Crystal  Symmetry  Theory  Elastic tensor component C$_{13}$ [GPa]
Gd2V10Cr8Cu2Sn  Amm2  ML-r2SCAN  61